ML-r²SCAN+rVV10 with HSE06 band edges gives Pm-3m HfIr3(100) on F-43m GaAs(110) (remark: this method failed a lab check) a p-type SBH of 0.69 eV.
ML-r²SCAN+rVV10 with HSE06 band edges predicts that P-31m Ta2N(0001) on P-3m1 BaMg2P2(10-11) (remark: this method failed a lab check) has a p-type SBH of 1.80 eV.
ML-r²SCAN+rVV10 with HSE06 band edges predicts that the hexagonal NbAu₂(112̄0)/orthorhombic calcium titanate (001) contact (remark: this method failed a lab check) has a p-type SBH of 3.67 eV.
ML-r²SCAN+rVV10 with HSE06 band edges predicts that Pa-3 PdSb2(110) on F-43m BN(110) (remark: this method failed a lab check) has a p-type SBH of 2.99 eV.
ML-r²SCAN+rVV10 with HSE06 band edges predicts that the delafossite PtCoO₂(0001)/tetragonal strontium peroxide (001) contact (remark: this method failed a lab check) has a p-type SBH of 1.52 eV.
ML-r²SCAN+rVV10 with HSE06 band edges predicts that Cmcm V2B3(010) on P4/nmm BiOBr(001) (remark: this method failed a lab check) has a p-type SBH of 3.27 eV.
ML-r²SCAN+rVV10 with HSE06 band edges predicts that P4/mmm CuAu(001) on Fm-3m PbSe(111) (remark: this method failed a lab check) has a p-type SBH of 0.52 eV.
ML-r²SCAN+rVV10 with HSE06 band edges gives the hexagonal magnesium(0001)/hexagonal SrAgP(101̄0) contact, fit 2 (remark: this method failed a lab check) a p-type SBH of 0.02 eV.
ML-r²SCAN+rVV10 with HSE06 band edges gives Im-3m Ta(110) on R3c ZnSnO3(11-20) (remark: this method failed a lab check) a p-type SBH of 3.46 eV.
ML-r²SCAN+rVV10 with HSE06 band edges gives I41md TaP(103) on P63mc GaN(10-10) (remark: this method failed a lab check) a p-type SBH of 2.19 eV.
ML-r²SCAN+rVV10 with HSE06 band edges gives the CsCl-type TmTl(110)/cubic ErNiSb(100) contact (remark: this method failed a lab check; 4f levels left out) a p-type SBH of 0.23 eV.
ML-r²SCAN+rVV10 with HSE06 band edges gives the δ-NbN(100)/half-Heusler TaRuSb(110) contact (remark: this method failed a lab check) a p-type SBH of 0.48 eV.
ML-r²SCAN+rVV10 with HSE06 band edges gives the L21 Co₂FeAl(110)/cubic aluminum phosphide (110) contact (remark: this method failed a lab check) a p-type SBH of 1.77 eV.
ML-r²SCAN+rVV10 with HSE06 band edges predicts that the fcc rhodium(110)/rhombohedral indium fluoride (101̄4) contact, fit 2 (remark: this method failed a lab check) has a p-type SBH of 5.06 eV.
ML-r²SCAN+rVV10 with HSE06 band edges predicts that Pm-3m ScPd3(110) on P-3m1 CaMg2As2(0001), fit 3 (remark: this method failed a lab check) has a p-type SBH of 0.81 eV.
ML-r²SCAN+rVV10 with HSE06 band edges gives the Mn5Si3-type Y₅Si₃(0001)/trigonal MgBe₂N₂(0001) contact (remark: this method failed a lab check) a p-type SBH of 2.78 eV.